Approximate values from a learned model for known or invented materials

We ran ML-r2SCAN+rVV10 shifted to the HSE06 gap on orthorhombic Cu₂As₈Te₃Br₂ (#57) and found that its real refractive index (589 nm) is 3.89. We ran ML-r2SCAN on Ca2AlNbO6 (P21/c) and found that its estimated dE_g^dir/d ln V is -2.78 eV. When monoclinic Ti₂Sc₂Ra₂O₉ (#8) is calculated with ML-r2SCAN+SOC, the conduction-band spin-splitting coefficient α is 0.0754 eV Å. We ran ML-r2SCAN+rVV10 on monoclinic Hg₈MnP₁₄S (#8) and found that its spin polarisation P(EF) is 9 %. We ran ML-r2SCAN+rVV10 on rhombohedral GaNiBa₂ (#160) and found that its ωp,max is 3.04 eV. When tetragonal Al₂FeTe₄ (#121) (temp. 300 K) is calculated with ML-r2SCAN+rVV10, the 90% thermal conductivity accumulation frequency is 80 cm-1. We ran ML-r2SCAN+rVV10 on Cs3N (P63cm) and found that its C33 is 14 GPa. We ran ML-r2SCAN+rVV10 on Ba₂ZrS₄(001) (I4/mmm)/ZnS(110) (F4̄3m) and found that its interface dipole is -1.98 eV. We ran ML-r2SCAN+U on Ba2YFe3S8 (C2) and found that its electron density-of-states effective mass is 4.8 m_e. We ran ML-r2SCAN on BaTh(SeN3)2 (C2/c) (at 300 K) and found that its median mean free path Λ of thermal energy carriers is 15.6 nm. When rhombohedral Zn₃PaY₇Si₉C₂ (#166) is calculated with ML-r2SCAN, the magnetic moment per atom is 0.000 Bohr magnetons per atom. When trigonal BeMnCaP₂ (#156) is calculated with ML-r2SCAN shifted to the HSE06 gap, the real refractive index (589 nm) is 3.75. When Li2ZnCr2O8 (P-3) is calculated with ML-r2SCAN+U, the atomic volume is 11.9 Å³/atom. We ran ML-r2SCAN on tetragonal Sn₄IrCa (#140) and found that its absorption cross section per unit volume of a small sphere in water from 700 to 1350 nm is 4.44 μm²/μm³. When PdBr2 (C2/c) (at 300 K) is calculated with ML-r2SCAN+rVV10, the median phonon scattering time for heat-carrying modes is 6.4 ps. We ran ML-r2SCAN on orthorhombic PtZn₂O₄ (#74) and found that its estimated minimum direct band gap is 1.18 eV.